Surrogate-model predictions

ML-HSE06 gives vacancy-mediated N_C (V_C partner), q = 0 in SiC (P63mc) (4H) a migration barrier of 3.7 eV.
ML-HSE06 gives an interstitial H atom and P on the O sublattice side by side in monoclinic HfO2 (remark: shallow levels aren't counted) a (+8/+6) level measured from the valence band maximum of 0.85 eV.